Machine-learning estimates, not calculations

| Formula | Method | Remark | Work of separation [J/m²] |
|---|---|---|---|
| Cu (001)–YSi (111) (CrB structure) interface | ML-predicted r²SCAN+rVV10 | this method has passed no lab check, and failed one on pairs that react | 2.38 |
| tetragonal Ba2PbO4 (112) grown on hexagonal GaS (0001) | ML-predicted r²SCAN+rVV10 | - | 0.29 |
| hexagonal Ti2GaC (0001) grown on cubic Li2Te (111) | ML-predicted r²SCAN+rVV10 | this method failed a lab check: work of separation | 1.29 |
| cubic RuAl (100) grown on tetragonal Bi2O2Se (101) | ML-predicted r²SCAN+rVV10 | this method failed a lab check: work of separation | 2.5 |
| tetragonal ZrO2 (100) grown on monoclinic LuNbO4 (010) | ML-predicted r²SCAN+rVV10 | - | 1.21 |
| SiO2 (110) (I-42d) grown on orthorhombic HfGeTe4 (010) | ML-predicted r²SCAN+rVV10 | - | 0.31 |
| orthorhombic K2PtS2 (001) grown on eulytite-type Bi4Ge3O12 (110) | ML-predicted r²SCAN+rVV10 | - | 0.92 |
| hexagonal Ti2AlC (0001) grown on tetragonal Ca2ZnN2 (110) | ML-predicted r²SCAN+rVV10 | this method failed a lab check: work of separation | 3.6 |
| I4/mmm TiH2(101) on Fm-3m InTe(100) | ML-predicted r²SCAN+rVV10 | - | 0.81 |
| hexagonal PtSn (10-10) grown on MAX-phase Zr2InN (0001) | ML-predicted r²SCAN+rVV10 | - | 3.28 |
| tetragonal VNi3 (112) grown on orthorhombic NiGe (101) | ML-predicted r²SCAN+rVV10 | - | 3.9 |
| Al3Sc(111) on V-ended VB2(0001) (aluminium diboride structure) | ML-predicted r²SCAN+rVV10 | this method has passed no lab check, and failed one on pairs that react | 4.12 |
| Pm-3m LaSn3(111) on P-3m1 La2O3(0001) | ML-predicted r²SCAN+rVV10 | this method failed a lab check: work of separation | 0.9 |
| TiSi2 (111) (Fddd) grown on NiAs-type RhTe (10-11) | ML-predicted r²SCAN+rVV10 | - | 2.54 |
| trigonal CaZn2As2 (10-11) grown on cubic Cu3VS4 (110) | ML-predicted r²SCAN+rVV10 | - | 0.86 |
| monoclinic Pd5B2 (100) grown on antifluorite Na2Te (110) | ML-predicted r²SCAN+rVV10 | this method failed a lab check: work of separation | 1.3 |
| cubic V3Si (110) grown on cubic LuPd (110) | ML-predicted r²SCAN+rVV10 | - | 3.35 |
| P63/mmc Tc(0001) on Pm-3n V3Sb(110) | ML-predicted r²SCAN+rVV10 | - | 5.52 |
| defect chalcopyrite ZnIn2Se4 (100) grown on PbFCl-type CaHBr (001) | ML-predicted r²SCAN+rVV10 | - | 0.14 |
| rhombohedral MoB2 (10-14) grown on bcc W (100) | ML-predicted r²SCAN+rVV10 | - | 4.71 |
| cubic VH2 (110) grown on L12 NbRh3 (100) | ML-predicted r²SCAN+rVV10 | - | 3.64 |
| La(001) on ZrSi(210) (FeB structure) | ML-predicted r²SCAN+rVV10 | this method has passed no lab check, and failed one on pairs that react | 2.27 |
| fcc Al (111) grown on cubic Mg2Sn (110) | ML-predicted r²SCAN+rVV10 | this method failed a lab check: work of separation | 1.09 |
| Fm-3m La(111) on Fm-3m Ir(110) | ML-predicted r²SCAN+rVV10 | - | 4.96 |